Estimates, from a fitted model

For each compound: ML-estimated bulk modulus B [GPa]; ML-estimated melting point [K]; ML-estimated Debye temperature θ_D [K]
FeBrS = 21.6 908 208
Mn2Ta2O7 = 163 1897 418
Dy2Zr = 52 1562 200
hexagonal SeNi₅ (space group P6/mmm, hexagonal) = 163 1356 354
YAlS₃ = 59 1415 335
ErSb12Os4 = 112 1518 263
In₂Na₃C₅N₅ = 21.7 601 221
Er2NaI = 31.8 1284 164